Estimated by a model fitted to DFT

1. BN [P63/mmc], migration of the La interstitial, hexagonal, triply positive: ML-predicted r2SCAN migration barrier 0.79 eV
2. La2O3 [P-3m1], migration of the Ni interstitial, hexagonal, singly positive: estimated r2SCAN migration barrier 0.74 eV